## K2NaIn3I6 in C2/m
ML-r²SCAN+rVV10 results
elastic constant (C44): 8 GPa

## orthorhombic Sc2ZnSe in Cmcm, orthorhombic
ML-r²SCAN+rVV10 results
elastic constant (C44): 53 GPa

## Hf13Se24 in P-1
ML-r2SCAN results
elastic constant (C44): 23 GPa

## orthorhombic CaSi6 in Cmcm, orthorhombic
ML-r2SCAN results
elastic constant (C44): 47 GPa

## triclinic Ca3Ga8Cu10Si3Ag6 in P-1, triclinic
ML-r2SCAN results
elastic constant (C44): 40 GPa

## Ta5VZn39Fe3 in I4mm
ML-r2SCAN results
elastic constant (C44): 73 GPa

## tetragonal Y2RuAg in P4/mmm, tetragonal
ML-r2SCAN results
elastic constant (C44): 34 GPa

## orthorhombic Sc3PS6 in Cmc2_1, orthorhombic
ML-r2SCAN results
elastic constant (C44): 20 GPa

## monoclinic In3AsS3 in Cm, monoclinic
ML-r²SCAN+rVV10 results
elastic constant (C44): 18 GPa

## tetragonal Y2Ag2InGa in P-42m, tetragonal
ML-r2SCAN results
elastic constant (C44): 40 GPa

## Sr2Pt6Ga3 in R-3c
ML-r2SCAN results
elastic constant (C44): 49 GPa

## trigonal SrGa4Ru10W3 in P-3m1, trigonal
ML-r2SCAN results
elastic constant (C44): 65 GPa

## Li5Fe2H9 in I4/mcm
ML-r2SCAN results
elastic constant (C44): 41 GPa

## tetragonal Lu5Ga3O in I4/mcm, tetragonal
ML-r2SCAN results
elastic constant (C44): 68 GPa

## ScGa in Immm
ML-r2SCAN results
elastic constant (C44): 51 GPa

## Sc6MgAl5 in Cmmm
ML-r2SCAN results
elastic constant (C44): 90 GPa